Surrogate-model predictions for known or invented materials

According to ML-r2SCAN with HSE06's shift, amorphous germanium-tellurium-sulfur (30 at.% Ge, 45 at.% Te and 25 at.% S) (remark: a learned potential made the glass; this method failed a lab check) has a predicted Tauc gap of 0.76 eV.
At the ML-r2SCAN with HSE06's shift level, amorphous Ge63Ti27Si10 oxide (remark: a learned potential made the glass; this method failed a lab check) shows a predicted Tauc gap of 4.83 eV.
According to ML-r2SCAN with HSE06's shift, amorphous Sn14Ge4Te64Sb18 (remark: a learned potential made the glass; this method failed a lab check) has a predicted Tauc gap of 0.39 eV.
According to ML-r2SCAN with HSE06's shift, amorphous indium-germanium-antimony-selenium (15 at.% In, 8 at.% Ge, 5 at.% Sb and 72 at.% Se) (remark: a learned potential made the glass; this method failed a lab check) has a predicted Tauc gap of 1.38 eV.
According to ML-r2SCAN with HSE06's shift, a-Nb$_{18.5}$La$_{10.2}$Zr$_{3.2}$O$_{68.1}$ (remark: a learned potential made the glass; this method failed a lab check) has a predicted Tauc gap of 4.47 eV.
At the ML-r2SCAN with HSE06's shift level, amorphous Si91B9 oxynitride with 30% N (remark: a learned potential made the glass; this method failed a lab check) shows a predicted Tauc gap of 5.47 eV.
According to ML-r2SCAN with HSE06's shift, amorphous Al68B14P11Si7 oxide (remark: a learned potential made the glass; this method failed a lab check) has a predicted Tauc gap of 6.32 eV.
At the ML-r2SCAN with HSE06's shift level, a-La$_{19.4}$Pb$_{16}$Al$_{7.8}$O$_{56.8}$ (remark: a learned potential made the glass; this method failed a lab check) shows a predicted Tauc gap of 2.99 eV.